Ho on c-BN(001) by ML-r2SCAN with HSE06 band edges (remark: this method failed a lab check; 4f levels left out) => electron injection barrier 3.46 eV
YGa/diamond (110) contact by ML-r2SCAN with HSE06 band edges (remark: this method failed a lab check) => electron injection barrier 4.18 eV
Ti3Ga/Si (110) contact by ML-r2SCAN with HSE06 band edges (remark: this method failed a lab check) => electron injection barrier 0.31 eV
MgAg/AlP (110) contact by ML-r2SCAN with HSE06 band edges (remark: this method failed a lab check) => electron injection barrier 0.76 eV
Ta2AlC/InP (100) contact by ML-r2SCAN with HSE06 band edges (remark: this method failed a lab check) => electron injection barrier 0.20 eV
NiZn/ZnTe (110) contact by ML-r2SCAN with HSE06 band edges (remark: this method failed a lab check) => electron injection barrier 1.07 eV
YRh5/Si (111) contact by ML-r2SCAN with HSE06 band edges (remark: this method failed a lab check) => electron injection barrier 0.55 eV
TaSn2/Si (100) contact by ML-r2SCAN with HSE06 band edges (remark: this method failed a lab check) => electron injection barrier 0.53 eV
PtSn on Si(001) by ML-r2SCAN with HSE06 band edges (remark: this method failed a lab check) => electron injection barrier 0.70 eV
Sc3RuC4/Si (111) contact by ML-r2SCAN with HSE06 band edges (remark: this method failed a lab check) => electron injection barrier 0.35 eV
YNi/6H-SiC (0001) contact by ML-r2SCAN with HSE06 band edges (remark: this method failed a lab check) => electron injection barrier 0.89 eV
RhGa/Si (100) contact by ML-r2SCAN with HSE06 band edges (remark: this method failed a lab check) => electron injection barrier 0.63 eV
LaZn4/SiGe (110) contact by ML-r2SCAN with HSE06 band edges (remark: this method failed a lab check) => electron injection barrier 0.64 eV
RuGa/AlGaN2 (10-10) contact by ML-r2SCAN with HSE06 band edges (remark: this method failed a lab check) => electron injection barrier 2.04 eV
Cr3Si/AlGaN2 (10-10) contact by ML-r2SCAN with HSE06 band edges (remark: this method failed a lab check) => electron injection barrier 1.72 eV
ZrMo2/GaN (000-1) contact by ML-r2SCAN with HSE06 band edges (remark: this method failed a lab check) => electron injection barrier 0.46 eV
YIr2/α-Ga2O3 (11-20) contact by ML-r2SCAN with HSE06 band edges (remark: this method failed a lab check) => electron injection barrier 0.91 eV
Ta2Ni on AlN(000-1) by ML-r2SCAN with HSE06 band edges (remark: this method failed a lab check) => electron injection barrier 2.34 eV
PdGe/β-Ga2O3 (001) contact by ML-r2SCAN with HSE06 band edges (remark: this method failed a lab check) => electron injection barrier 1.03 eV
Pd2Ga/diamond (100) contact by ML-r2SCAN with HSE06 band edges (remark: this method failed a lab check) => electron injection barrier 4.48 eV
La3In/ZnO (0001) contact by ML-r2SCAN with HSE06 band edges (remark: this method failed a lab check) => electron injection barrier -0.26 eV
Ni2Ge/4H-SiC (0001) contact by ML-r2SCAN with HSE06 band edges (remark: this method failed a lab check) => electron injection barrier 1.37 eV
Eu/4H-SiC (0001) contact by ML-r2SCAN with HSE06 band edges (remark: this method failed a lab check) => electron injection barrier 0.94 eV
TiPt3 on InGaP2(001) by ML-r2SCAN with HSE06 band edges (remark: this method failed a lab check) => electron injection barrier 0.83 eV
Ti3Pd5/Cd2SeTe (001) contact by ML-r2SCAN with HSE06 band edges (remark: this method failed a lab check) => electron injection barrier 0.02 eV
Nb2AlC/AlN (0001) contact by ML-r2SCAN with HSE06 band edges (remark: this method failed a lab check) => electron injection barrier 2.20 eV
PtTe/F-terminated diamond (100) contact by ML-r2SCAN with HSE06 band edges (remark: this method failed a lab check) => electron injection barrier 1.54 eV
LaRu2/ZnS (001) contact by ML-r2SCAN with HSE06 band edges (remark: this method failed a lab check) => electron injection barrier 0.77 eV
Ta3Au/CdS (10-10) contact by ML-r2SCAN with HSE06 band edges (remark: this method failed a lab check) => electron injection barrier 0.13 eV
YIr2/SiGe (110) contact by ML-r2SCAN with HSE06 band edges (remark: this method failed a lab check) => electron injection barrier 0.65 eV
Hf3Si2/AlGaN2 (0001) contact by ML-r2SCAN with HSE06 band edges (remark: this method failed a lab check) => electron injection barrier 0.76 eV
VNi2Ga/diamond (111) contact by ML-r2SCAN with HSE06 band edges (remark: this method failed a lab check) => electron injection barrier 4.08 eV